Estimated by a model fitted to DFT

| formula | space group | case | functional | remark | result |
|---|---|---|---|---|---|
| silicon | - | vacancy of Si next to interstitial Mn | ML-estimated HSE06 | - | binding energy (positive if they attract) (v_Si(0) + Mn_i(+1) → v_Si–Mn_i(+1)) 2.51 eV |
| α-Al2O3 | - | nearest-neighbour pair of interstitial C and N substituting for O | ML-estimated HSE06 | - | energy gain upon N_O(-1) + C_i(0) → N_O–C_i(-1) 1.13 eV |
| HfZrO4 | Pc | Li occupying one Hf site and a single Na atom replacing Hf on neighbouring sites, an ordered alloy | ML-HSE06 | - | binding energy (positive if they attract) (between neutral defects) 1.52 eV |
| diamond | - | As(i)^-1 | surrogate r2SCAN | - | long-range migration barrier 4.72 eV |
| rutile GeO2 | P42/mnm | Si_Ge-Cr_i complex | estimated HSE06 | shallow levels aren't counted | +3/+2 thermodynamic level (from VBM) 1.35 eV |
| 4H-SiC | P63mc | As_C-Cr_i pair | ML-predicted HSE06 | shallow levels aren't counted | thermodynamic charge transition level (+2/+1) from the valence band 1.83 eV |
| zinc-blende GaSb | - | 1NN complex of Fe at a site normally held by Ga with Si at a site normally held by Sb | ML-predicted HSE06 | - | binding energy, neutral complex from neutral partners -0.04 eV |
| c-In2O3 | - | interstitial O atom as a nearest neighbour of interstitial Na | surrogate HSE06 | - | binding energy for Na_i(+1) + O_i(-2) → Na_i–O_i(-1) 1.2 eV |
| AlN | P63mc | Sb migration by the interstitial mechanism, wurtzite, charge +1 | ML-estimated r2SCAN | - | energy barrier for diffusion (excluding formation) 1.55 eV |
| ZnS | - | Pt(i), q = +2, zinc-blende | ML-estimated HSE06 | - | migration barrier 0.88 eV |
| InGaZnO4 | P2/m | missing In atom beside Na on the Ga site, an ordered alloy | estimated HSE06 | - | binding energy (positive if they attract) (Na_Ga(-2) + v_In(0) → Na_Ga–v_In(-2)) 0.73 eV |
| ZrSiO4 | I41/amd | interstitial F atom paired with the W_Si substitutional defect at nearest-neighbour distance | ML-HSE06 | shallow levels aren't counted | ε(+1/0) above the valence band maximum 3.85 eV |
| TaN | - | vacancy-assisted B on Ta sites (with V_Ta), WC-type | surrogate r2SCAN | - | energy barrier for diffusion (excluding formation) 3.48 eV |
| BN | F-43m | I migration by the interstitial mechanism, zinc-blende, charge +3 | ML-estimated r2SCAN | - | diffusion barrier 3.83 eV |
| Ge | - | Ru_i with charge +3, diamond-cubic | surrogate HSE06 | - | long-range migration barrier 1.11 eV |
| wurtzite BeO | - | K on Be's site next to Li on Be's site | surrogate HSE06 | - | Fermi-level-dependent binding energy at mid-gap -0.52 eV |